Q: What does ML-DFT-r2SCAN give for Rh2CoTa (space group Pmmn)?
A: The ħω_p (max) is 3.83 eV.

Q: What does ML-DFT-r2SCAN give for Pd2SrSi (space group Pmmn)?
A: The root-mean-square Fermi velocity is 7.04 ×10⁵ m/s.

Q: What does ML-r²SCAN+rVV10 and r²SCAN give for ordered Ba0.375Sr2.625S2O (space group P-3)?
A: The stabilisation energy of the hole polaron is 176 meV.

Task: estimate the ML-DFT-r2SCAN result for Rh8Ca (space group I4/mmm).
Answer: interband imaginary permittivity ε″ at 1 eV 75

Task: estimate the ML-DFT-r2SCAN result for MoCu2Ta5Ba3 (space group P4mm) (remark: probably metallic, and in good metals electrons carry most of the heat).
Answer: glass limit of κ_lat 0.384 W m-1 K-1

Task: estimate the ML-r²SCAN+U+rVV10 shifted to the HSE06 gap result for ZnVU3Rb7Cl21 (space group C2).
Answer: η_max of an ideal 0.5 μm thick solar cell (direct transitions only) 15.6 %

Q: What does ML-DFT-r2SCAN give for lanthanum(II) bromide (LaBr2) (space group Imma)?
A: The minimum unscreened plasma energy over polarizations is 0.44 eV.

Task: estimate the ML-r²SCAN+rVV10 result for Mo (110)/rutile-type RuO2 (101) (remark: this method failed a lab check).
Answer: Young–Dupré contact angle 72 degrees